# A fitted model's guesses for known or invented materials

Fe and Zn on each other's sites in VFe2Zn (P4/mmm) (charge: 0) was studied in ML-r2SCAN meta-GGA, where its formation energy of a pair of neighbouring anti-site defects equals 0.06 eV.
SrGeO<sub>3</sub>(10-1) [C2/c] on a ZnWO<sub>4</sub>(010) [P2/c] substrate was studied in ML-r2SCAN+rVV10 with HSE06 band edges, where its VBO (SrGeO<sub>3</sub> − ZnWO<sub>4</sub>) equals -0.30 eV.
Within ML-r2SCAN+rVV10, CrAs<sub>2</sub>S<sub>6</sub> (C2/m) is found to have an ω<sub>p</sub> of 1.60 eV.
The H<sub>i</sub> defect in AlSc<sub>2</sub>Cu<sub>3</sub>O<sub>6</sub> (C2/m) was studied in ML-r2SCAN with HSE06 band edges (remark: further charges may be stable), where its transition level ε(+/0) measured from the VBM equals 1.24 eV.
InZnSbPo (R3m) was studied in ML-r2SCAN+rVV10, where its estimated band gap equals 0.00 eV.
A (201)-oriented surface of WZn<sub>2</sub>O<sub>5</sub> (C2/m) (from the bulk band edges) was studied in ML-r2SCAN meta-GGA, where its ionization potential (IP) equals 7.26 eV.
Within ML-r2SCAN meta-GGA, the RuAl–Si(110) interface, with Mo segregated at the interface is found to have an interface energy of 0.15 J/m².
the ZnSnAs<sub>2</sub>(101) [I-42d]/SnF<sub>4</sub>(001) [I4/mmm] interface was studied in ML-r2SCAN+rVV10 (remark: this method failed a lab check), where its ideal work of separation equals 0.39 J/m².